Surrogate-model predictions

Task: estimate the estimated r2SCAN+rVV10 result for YbSi2(11-20) (P6/mmm) grown on PbSe(100) (Fm-3m) (remark: this method failed a lab check: work of separation).
Answer: interfacial work of separation 0.83 J/m2

Task: estimate the estimated r2SCAN+rVV10 result for SrWO4(112) (I41/a) grown on SrZnF4(112) (I41/a).
Answer: interfacial work of separation 1.18 J/m2

Q: What does estimated r2SCAN+rVV10 give for Bi(0001) in contact with VC(110) (remark: this method has passed no lab check, and failed one on pairs that react)?
A: The interfacial work of separation is 1.4 J/m2.

Task: estimate the estimated r2SCAN+rVV10 result for Cu(111) (Fm-3m) grown on CaZnF4(101) (I41/a) (remark: this method failed a lab check: work of separation).
Answer: interfacial work of separation 0.77 J/m2

Q: What does estimated r2SCAN+rVV10 give for LaPt2(111) (Fd-3m) grown on GeSb2Te4(0001) (R-3m) (remark: this method failed a lab check: work of separation)?
A: The interfacial work of separation is 1.46 J/m2.

Task: estimate the estimated r2SCAN+rVV10 result for Fd-3m TiW(111) [bcc (111)] on I4/mmm Pt2Si(101).
Answer: interfacial work of separation 4.54 J/m2

Q: What does estimated r2SCAN+rVV10 give for Zr(0001) in contact with Ca-terminated CaSnO3(010) (remark: this method failed a lab check: a work of adhesion's change between two substrates)?
A: The interfacial work of separation is 1.99 J/m2.

Q: What does estimated r2SCAN+rVV10 give for LuMg(111) (Pm-3m) grown on ZnTiO3(0001) (R-3) (remark: this method failed a lab check: work of separation)?
A: The interfacial work of separation is 3.71 J/m2.

Q: What does estimated r2SCAN+rVV10 give for PdHg(101) (P4/mmm) grown on Sr(0001) (P63/mmc)?
A: The interfacial work of separation is 1.9 J/m2.

Q: What does estimated r2SCAN+rVV10 give for Ama2 Sr2GeSe4(010) on C2221 Y3TaO7(100)?
A: The interfacial work of separation is 1.42 J/m2.

Q: What does estimated r2SCAN+rVV10 give for HfGe2(010) (Cmcm) grown on La2BiO2(103) (I4/mmm)?
A: The interfacial work of separation is 1.48 J/m2.

Task: estimate the estimated r2SCAN+rVV10 result for In6WO12(0001) (R-3) grown on Na2S(111) (Fm-3m).
Answer: interfacial work of separation 0.56 J/m2

Task: estimate the estimated r2SCAN+rVV10 result for P-43m Cu3VS4(100) on F-43m ZnS(100).
Answer: interfacial work of separation 0.93 J/m2

Task: estimate the estimated r2SCAN+rVV10 result for TiW(110) (Fd-3m) [bcc (110)] grown on InTaO4(110) (P2/c) (remark: this method failed a lab check: work of separation).
Answer: interfacial work of separation 2.55 J/m2

Q: What does estimated r2SCAN+rVV10 give for Fe(110) (Im-3m) grown on MnSb(10-10) (P63/mmc)?
A: The interfacial work of separation is 2.92 J/m2.

Q: What does estimated r2SCAN+rVV10 give for Ti3Ge(101) (I-4) grown on CdZnTe2(100) (P-4m2) [zincblende (110)] (remark: this method failed a lab check: work of separation)?
A: The interfacial work of separation is 1.66 J/m2.

Q: What does estimated r2SCAN+rVV10 give for SnS2(0001) (P-3m1) grown on PbTe(110) (Fm-3m)?
A: The interfacial work of separation is 0.36 J/m2.

Task: estimate the estimated r2SCAN+rVV10 result for TiW(110) (Fd-3m) [bcc (110)] grown on Co(111) (Fm-3m).
Answer: interfacial work of separation 5.28 J/m2

Task: estimate the estimated r2SCAN+rVV10 result for Pd16S7(110) (I-43m) grown on Ru2B3(10-10) (P63/mmc).
Answer: interfacial work of separation 3.31 J/m2

Task: estimate the estimated r2SCAN+rVV10 result for CuAu(110) (P4/mmm) grown on WTe2(001) (Pmn21).
Answer: interfacial work of separation 0.96 J/m2

Q: What does estimated r2SCAN+rVV10 give for ThIr5(0001) (P6/mmm) grown on Ru(10-11) (P63/mmc)?
A: The interfacial work of separation is 5.77 J/m2.

Q: What does estimated r2SCAN+rVV10 give for P42/mnm MoO2(100) on Pnma Ca2Sn(100) (remark: this method failed a lab check: work of separation)?
A: The interfacial work of separation is 1.57 J/m2.

Q: What does estimated r2SCAN+rVV10 give for LaOCl(001) (P4/nmm) grown on Sr2ZnN2(001) (I4/mmm)?
A: The interfacial work of separation is 0.34 J/m2.

Task: estimate the estimated r2SCAN+rVV10 result for TaB2(10-11) (P6/mmm) grown on Co(0001) (P63/mmc).
Answer: interfacial work of separation 4.36 J/m2

Task: estimate the estimated r2SCAN+rVV10 result for NiF2(101) (P42/mnm) grown on WS2(0001) (P63/mmc).
Answer: interfacial work of separation 0.29 J/m2

Q: What does estimated r2SCAN+rVV10 give for CsF(110) (Fm-3m) grown on Gd2Sn2O7(110) (Fd-3m)?
A: The interfacial work of separation is 0.68 J/m2.

Q: What does estimated r2SCAN+rVV10 give for TiSi2(021) (Cmcm) grown on GdGaO3(100) (Pnma) (remark: this method failed a lab check: work of separation)?
A: The interfacial work of separation is 1.45 J/m2.

Task: estimate the estimated r2SCAN+rVV10 result for TiB2(10-12) (P6/mmm) grown on TaB(001) (Cmcm).
Answer: interfacial work of separation 4.26 J/m2

Q: What does estimated r2SCAN+rVV10 give for MgAu(111) (Pm-3m) grown on ScGe(010) (Cmcm)?
A: The interfacial work of separation is 1.97 J/m2.

Q: What does estimated r2SCAN+rVV10 give for P63/mmc Ru2B3(10-10) on I-42m Cu2ZnGeSe4(101) (remark: this method failed a lab check: work of separation)?
A: The interfacial work of separation is 2.11 J/m2.

Q: What does estimated r2SCAN+rVV10 give for NiSi2(110) (Fm-3m) grown on LaMg3(110) (Fm-3m)?
A: The interfacial work of separation is 2.48 J/m2.

Q: What does estimated r2SCAN+rVV10 give for HfGe2(021) (Cmcm) grown on Nb3Ge(100) (Pm-3n)?
A: The interfacial work of separation is 3.23 J/m2.